Properties predicted by machine learning for materials that may not exist (not first-principles results)

CaMnSiS4 (Cc, no. 9); ML-hybrid DFT (HSE06); clamped-ion dielectric permittivity ε(∞): 4.70